Estimates, from a fitted model

Answer: the room-temperature ML-estimated incompressibility of Ag<sub>2</sub>CdTm<sub>4</sub>Ge<sub>4</sub> is 77 GPa. Answer: the room-temperature ML-estimated incompressibility of V<sub>2</sub>Sr<sub>4</sub>O<sub>9</sub> is 58 GPa. Answer: the room-temperature ML-estimated incompressibility of MoSmRb<sub>2</sub>PO<sub>8</sub> is 40.9 GPa. Answer: the room-temperature ML-estimated incompressibility of CsSiHO<sub>3</sub> is 35.1 GPa. Answer: the room-temperature ML-estimated incompressibility of CoTc<sub>2</sub>O<sub>8</sub> is 29.5 GPa. Answer: the room-temperature ML-estimated incompressibility of Tb<sub>2</sub>SiPd<sub>1.97</sub>C<sub>0.03</sub> is 89 GPa. Answer: the room-temperature ML-estimated incompressibility of LuRb<sub>2</sub>O<sub>4</sub> is 25.0 GPa. Answer: the room-temperature ML-estimated incompressibility of Y<sub>3</sub>Ge<sub>5</sub> is 82 GPa.